Machine-learning estimates, not calculations

Task: estimate the estimated HSE06 result for the As_N-Y_Ga pair in wurtzite GaN (remark: shallow levels aren't counted).
Answer: position of the +2/+1 level above the VBM 0.12 eV

Q: What does estimated HSE06 give for the La_Al-Cu_i pair in alpha-Al2O3 (space group R-3c)?
A: The binding energy (attraction positive) for La_Al(0) + Cu_i(-1) → La_Al–Cu_i(-1) is 0.76 eV.

Q: What does ML-predicted HSE06 give for the Li_Zn-N_i pair in wurtzite ZnO?
A: The binding energy (Fermi level at the valence band's top) is 1.93 eV.

Task: estimate the ML-estimated HSE06 result for Sr substituting In and migrating via a In vacancy with charge -4 in zinc-blende InP.
Answer: diffusion barrier 2.14 eV

Task: estimate the estimated HSE06 result for Mn on Sn's site next to interstitial F in rutile SnO2.
Answer: charge-conserving binding energy for Mn_Sn(0) + F_i(0) → Mn_Sn–F_i(0) 0.86 eV

Q: What does ML-predicted r2SCAN give for In migration by the vacancy mechanism in SiC (space group P63mc) (4H, on Si's site, paired with a vacancy of Si, charge +1)?
A: The hopping barrier for long-range diffusion is 6.5 eV.

Q: What does estimated HSE06 give for gallium at a carbon site next to a nickel atom occupying a carbon site in C (space group Fd-3m)?
A: The binding energy for Ga_C(+1) + Ni_C(+1) → Ga_C–Ni_C(+2) is 3.86 eV.

Task: estimate the estimated HSE06 result for one Fe atom in an interstitial position in the first coordination shell of Na occupying one Mg site in rock-salt MgO.
Answer: energy released by the reaction Na_Mg(-1) + Fe_i(+2) → Na_Mg–Fe_i(+1) 1.13 eV

Task: estimate the ML-estimated HSE06 result for a single Ga atom replacing O adjacent to Sr occupying one In site in bixbyite In2O3 (space group Ia-3).
Answer: binding energy (positive if they attract) (Ga_O(+3) + Sr_In(-1) → Ga_O–Sr_In(+2)) 1.68 eV

Q: What does ML-HSE06 give for the S_O-Be_i complex in monoclinic ZrO2 (space group P21/c)?
A: The energy lowering upon pairing, S_O(+4) + Be_i(+2) → S_O–Be_i(+6) is -1 eV.

Task: estimate the ML-HSE06 result for molybdenum at a tin site next to a copper atom at an interstitial site in alpha-SnO (remark: shallow levels aren't counted).
Answer: +2/+1 level, VBM-referenced 0.2 eV

Task: estimate the estimated HSE06 result for a single O interstitial next to the Li_Si substitutional defect in diamond cubic Si (space group Fd-3m).
Answer: binding energy (positive if they attract) (Li_Si(0) + O_i(0) → Li_Si–O_i(0)) 1.33 eV